Machine-learning estimates for real and hypothetical materials

Sr<sub>2</sub>AlCrS<sub>5</sub> (space group Cmc2<sub>1</sub>) | ML-r2SCAN | spacing between the uppermost valence band and the next one of like spin: 0.006 eV
C13H18O3 (space group P21) | ML-r²SCAN+rVV10 | energy separation between the two highest valence bands: 0.001 eV
Rb<sub>2</sub>TlCd<sub>2</sub>F<sub>7</sub> (space group I4/mmm) | ML-r2SCAN | density ρ: 5.54 g/cm³
Cs<sub>2</sub>Na<sub>2</sub>TeSe (space group P4mm) | ML-r2SCAN | bandgap (r2SCAN, SOC not included): 2.59 eV
VFe<sub>2</sub>Pd<sub>6</sub> (space group C2/m) | ML-r2SCAN | phonon free energy at 100 K: 24.1 meV/atom
LiCl (001)/K (110) interface | ML-r²SCAN+rVV10 (remark: this method failed a lab check) | Young contact angle θ<sub>Y</sub>: 88 degrees
KSc2Hf3B8O2 (space group R-3m), neutral O vacancy | ML-r2SCAN | change in total cell magnetization due to one vacancy: 0.005 Bohr magnetons
Sr7In42Fe4Pd7Rh5 (space group Pm) | ML-r2SCAN | r.m.s. Fermi speed: 4.30 ×10⁵ m/s
Bi<sub>2</sub>Te<sub>3</sub> (dibismuth tritelluride) (space group C2/m) | ML-r²SCAN with spin–orbit coupling | r2SCAN gap with SOC: 0.03 eV
HfTaCu<sub>2</sub>AsSe (space group P4mm) | ML-PBEsol | E: 125 GPa
RhScTe (space group P2<sub>1</sub>3), Te vacancy | ML-DD-RSH-CAM (remark: further charges may be stable) | (+1/0) level's depth below the conduction band minimum: 0.63 eV
AgSn<sub>2</sub>AlO<sub>4</sub> (space group I-42m) | ML-r2SCAN | maximum effective transverse piezoelectric coefficient e<sub>31</sub>,f: 0.75 C m⁻²
Rh4GaGe3 (space group R3) | ML-r2SCAN | 633 nm reflectance: 48.0 %
Ti2CrAg (space group P4/mmm) | ML-r2SCAN | cell volume per atom: 16.0 Å³/atom
Be<sub>5</sub>FeSi<sub>6</sub>O<sub>18</sub> (space group P-1) | ML-r²SCAN+U | energy difference from the first conduction band to the next with the same spin: 0.07 eV
ScTeOS<sub>2</sub> (space group P4/nmm) | ML-r²SCAN+rVV10 | lowest plasmon excitation energy: 5.6 eV